Estimates, from a fitted model

For each compound: ML-estimated Debye temperature θ_D [K]; ML-estimated average volume per atom [Å³]; ML-estimated room-temperature thermal conductivity [W m⁻¹ K⁻¹]
Cr$_{2}$InZr | 340, 17.03, 7.7
Mg1.96Cd0.04Si | 550, 21.5, 5.5
In$_{2}$MgTe$_{4}$ | 170, 34.4, 1.36
Ba$_{3}$NiS$_{6}$Si | 250, 24.9, 0.90
Ag$_{3}$Er$_{3}$P$_{3}$Pd$_{4}$ | 230, 17.41, 8.4
Mn$_{2}$Se$_{0.9}$Ge$_{0.1}$ | 280, 16.69, 2.23
NiPd$_{4}$Pt$_{5}$ | 270, 14.48, 65
La$_{5}$MoSb$_{3}$ | 190, 30.1, 1.16
RhTbTl | 200, 21.3, 13.4
NbNiSe5 | 220, 20.9, 4.71
Bi$_{2}$Rh$_{3}$S$_{1.75}$O$_{0.25}$ | 200, 19.12, 3.75
PS$_{5}$ | 200, 25.4, 2.48
Ge$_{3}$Hf$_{3}$O$_{4}$ | 350, 14.58, 11.4
HgLa$_{2}$O$_{4}$ (C2/m) | 260, 17.25, 2.23
Bi$_{2}$O$_{8}$Si$_{2}$Sr | 370, 14.21, 1.40
TaTiVZr | 210, 18.29, 14.4
Re$_{2}$S$_{3}$Si$_{3}$ | 410, 16.06, 11.7
Ag$_{2}$GeIn | 170, 19.10, 37.1
Cu$_{1.2}$Ag$_{0.8}$HgI$_{4}$ | 110, 34.1, 0.52
La2.9Eu0.1Ni1.89Sn7 | 240, 24.7, 13.8
PrSn$_{2}$ | 220, 27.4, 12.8
B$_{2}$Cr$_{3}$Sm | 530, 12.46, 13.3
MgGa2Te4 | 190, 31.2, 2.15
As$_{2}$Co$_{3}$O$_{5}$SiSr$_{3}$ | 340, 15.13, 2.89
ZrP$_{1.4}$S$_{0.6}$ | 460, 17.35, 8.9
Co3Bi2F2 (C2/m) | 180, 16.48, 5.2
Ge$_{7}$Nb$_{3}$ (I$\bar{4}$3m) | 460, 16.43, 13.5
Pd$_{4}$Si | 280, 14.31, 35.9
Pt$_{2}$Rh$_{15}$S$_{15}$ | 340, 15.61, 7.6
LaN$_{2}$ | 390, 14.38, 10.1
Sn2Bi | 140, 29.5, 11.8
CsSi$_{2}$Te$_{3}$ | 140, 35.9, 1.12